Estimates only: a machine-learned model predicted what each named method would give, and no value below is a calculation or measurement. Some random noise has been added.

Note that the ML-estimated HSE06 hybrid DFT total complex binding energy (summed formation energies of the neutral constituents minus that of the neutral cluster) for the vacancy-dopant cluster SnN3V in diamond cubic Si (Fd-3m) is 7.7 eV.
Here the association energy (neutral pair from neutral constituents, positive means attraction) for the Cr-As pair (Cr_i–As_Si) in Si is given by ML-estimated HSE06 hybrid DFT as 0.1 eV.
[ML-estimated HSE06 hybrid DFT] The complex binding energy (neutral pair from neutral constituents, isolated defects minus complex) for the hafnium–iron complex (Hf_Ge–Fe_i) in zinc-blende SiGe (ordered alloy structure) is about 1.8 eV.
The full dissociation energy (cost of separating the cluster into a vacancy and individual dopants, all neutral) that ML-estimated HSE06 hybrid DFT assigns to a dopant-vacancy complex of composition In2GaV in α-Ge is 3.00 eV.
In the case of interstitial F attached to the As3V complex in Si, the interstitial detachment energy (cost of moving the added interstitial far from the cluster, all species neutral) from ML-estimated HSE06 hybrid DFT is 2.63 eV.
Checked the ML-estimated HSE06 hybrid DFT Eb (neutral defects, positive if bound) for Mn on Si's site next to S on Si's site in diamond cubic Si (Fd-3m) and got 2.3 eV.
If ML-estimated HSE06 hybrid DFT is used for the defect in Si-I made by adding the Pt interstitial to the dopant-decorated vacancy GaV (remark: all defects neutral), the resulting interstitial-to-cluster binding energy is 4.73 eV.
Going by ML-estimated HSE06 hybrid DFT, the neutral-interstitial binding energy for a single Co interstitial attached to the In4V complex in Ge should be about 1.71 eV.
Checked the ML-estimated HSE06 hybrid DFT binding energy of the added interstitial for Si-I containing interstitial Li attached to the dopant-decorated vacancy BeV (remark: all defects neutral) and got 2.2 eV.
This section concerns the cobalt–iron complex (Coᵢ–Feᵢ) in zinc-blende SiGe (F4̄3m, chemically ordered alloy), whose binding energy (positive if they attract) (between neutral defects) in ML-estimated HSE06 hybrid DFT is 1.05 eV.
In this work, the binding energy for neutral pair from neutral constituents (> 0 is attractive) for the Re_Ge-O_i complex in germanium at the ML-estimated HSE06 hybrid DFT level is 0.83 eV.
